# Values estimated by a neural network for materials that may not exist

## rhombohedral Na2NiTeO6 (R-3, rhombohedral)
ML-r2SCAN+rVV10 results
ΔH_f: -1.41 eV atom⁻¹

## monoclinic Y8MgZn2 (C2/m, monoclinic)
ML-r2SCAN results
ΔH_f: -0.10 eV atom⁻¹

## AgBr(100)/cubic ZrO2(111)
ML-r2SCAN+rVV10 with HSE06 band edges results
E_v(AgBr) - E_v(ZrO2): 1.98 eV

## InGaSb2(100) [zincblende (110)] with a Sb(0001) overlayer
ML-r2SCAN+rVV10 results
remark: this method failed a lab check
interface separation energy: 0.35 J m-2

## SrAl12 (I4/mmm), (111) surface
ML-r2SCAN results
specific surface energy: 0.88 J m-2

## monoclinic YMg11Rh (C2/m, monoclinic), neutral vacant Mg site, μ_Mg at the Mg-rich limit
ML-r2SCAN results
formation energy: 1.02 eV

## amorphous Si73Ta18Y9 oxide
ML-r2SCAN results
remark: a learned potential made the glass
formation energy E_f: -2.99 eV atom⁻¹

## PbSnO3/CaZrO3 heterostructure on a (001) LaScO3 substrate
an ML model of a dielectric-dependent hybrid + spin-orbit coupling results
remark: this method failed a lab check
E_c(CaZrO3) - E_c(PbSnO3): 2.12 eV

## triclinic Sr3SbO6 (P1, triclinic)
ML-r2SCAN results
effective mass of a hole (m*_h): 9.1 m0

## ScB2 contact to CdSe(0001)
ML-r2SCAN results
specific interfacial energy: -0.05 J m-2

## triclinic Cs18Ti4O17 (P-1, triclinic)
ML-r2SCAN results
modulus of rigidity: 8.6 GPa

## trigonal Mn2Co3Pt7 (P-3m1, trigonal)
ML-r2SCAN results
Drude plasma energy ħΩ_p: 4.82 eV